Predictions of a model fitted to DFT for possibly hypothetical materials (not simulated directly).

Calculations on Na$_{0.5}$K$_{0.5}$NbO$_{3}$/SrSnO$_{3}$, coherently strained to (001)-oriented KTa$_{0.75}$Nb$_{0.25}$O$_{3}$ with an ML model of a dielectric-dependent hybrid + SOC (remark: this method failed a lab check) yield a valence-band offset (K$_{0.5}$Na$_{0.5}$NbO$_{3}$ minus SrSnO$_{3}$) of 0.73 eV.
With ML-r2SCAN+rVV10 on a learned potential's paths, we obtain for Sc vacancy hopping in Sc$_{3}$N$_{2}$Te (Immm) (path: the easiest) a migration energy ΔE$_{m}$ of 1.96 eV.
With ML-r2SCAN, we obtain for NiScPtAl (Pmmm) a heat of formation of -0.89 eV per atom.
Calculations on monoclinic ZrSe$_{3}$(101)/orthorhombic BaTiO$_{3}$(100), coincidence cell 3 with ML-r2SCAN+rVV10 with HSE06 band edges yield a valence-band offset (ZrSe$_{3}$ minus BaTiO$_{3}$) of 2.57 eV.
Calculations on AgSi$_{2}$Sb$_{3}$ (Ia-3) with ML-r2SCAN yield an incompressibility of 58 GPa.
Calculations on an Y(10-10) contact to 1L SnO with ML-r2SCAN+rVV10 yield an ideal work of separation (unrelaxed) of 1.69 J/m2.
Calculations on SrCoZn (Imma) with ML-r2SCAN yield a heat of formation of 0.09 eV per atom.
Calculations on CsTl(SeH)$_{2}$ (P-1) with ML-HSE06 yield an estimated energy band gap of 2.41 eV.
With ML-r2SCAN+U, we obtain for BaSrVF$_{6}$ (I-43m) a heat of formation of -3.75 eV per atom.
With an ML model of the study of adsorption in HSE06 (starting from r2SCAN's structures), we obtain for a MnNiRuZn(01-18) slab (R3m) a HSE06 ΔE$_{ads}$(H) of -0.88 eV.
With ML-r2SCAN+rVV10 with HSE06 band edges, we obtain for a Ti$_{3}$C$_{2}$Cl$_{2}$ contact to 1L MoSe$_{2}$ (remark: this method failed a lab check) a Schottky barrier height for electrons of 0.82 eV.
Calculations on an AuLa/a-HfSiO$_{4}$ gate stack with ML-r2SCAN (remark: a learned potential made the glass; this method failed a lab check) yield a Φ$_{m}$,eff of 3.76 eV.
With ML-HSE06 + SOC, we obtain for GaAs/In0.25Al0.625Ga0.125P on GaAs(110) (remark: this method failed a lab check) a conduction-band offset (In$_{0.25}$Al$_{0.625}$Ga$_{0.125}$P minus GaAs) of 0.07 eV.
Calculations on amorphous Ca77Si9Mo6C8 at 2.488 g/cm³ with ML-r2SCAN+rVV10 (remark: a learned potential made the glass) yield an energy of formation from the elements of 0.11 eV per atom.
With ML-r2SCAN, we obtain for a CaPt/a-ZrO$_{2}$ gate stack (remark: a learned potential made the glass; this method failed a lab check) a Φ$_{m}$,eff of 3.60 eV.
Calculations on amorphous Hf79Al13Mg8 oxide with ML-r2SCAN (remark: a learned potential made the glass) yield a static relative permittivity ε$_{r}$ of 17.5.
With ML-r2SCAN+rVV10, we obtain for amorphous lanthanum strontium silicon aluminum oxynitride (La₀.₆₉Sr₀.₂Si₀.₀₆Al₀.₀₅O₀.₇₉₁N₀.₄₂₆) (remark: a learned potential made the glass) a mass density of 5.61 g/cm3.
With ML-r2SCAN, we obtain for a Ru$_{3}$Zn/a-HfO$_{2}$ gate stack (remark: a learned potential made the glass; this method failed a lab check) a Φ$_{m}$,eff of 4.18 eV.
With ML-r2SCAN, we obtain for Tm$_{4}$HfN$_{5}$ (I4/m) an incompressibility of 205 GPa.
Calculations on a Mn$_{4}$Cu$_{3}$Pt(201) slab (P4/mmm) with ML-RPBE yield an adsorption energy of atomic hydrogen at the GGA-RPBE level of -0.40 eV.
Calculations on Pt4Sb3Te5 (R3) with ML-r2SCAN+rVV10 yield a heat of formation of -0.43 eV per atom.
With ML-r2SCAN+rVV10, we obtain for Mg$_{3}$InTeSe$_{3}$ (Cm) an estimated energy band gap of 0.47 eV.
With ML-HSE06, we obtain for the $\mathrm{H_{i}}$ defect in Y$_{3}$Cu$_{3}$Sb$_{4}$ (I-43d) (remark: further charges may be stable) a transition level ε(+/0) measured from the VBM of 0.58 eV.
Calculations on tetragonal SrMoO$_{4}$(001)/tetragonal Ba$_{4}$As$_{2}$O(001) with ML-r2SCAN+rVV10 with HSE06 band edges yield a valence-band offset (SrMoO$_{4}$ minus Ba$_{4}$As$_{2}$O) of -4.26 eV.